Surrogate-model predictions

crystal, functional, work of separation [J/m²]
cubic Co (110) on top of cubic NdCd (110), ML-r2SCAN+rVV10, 3.18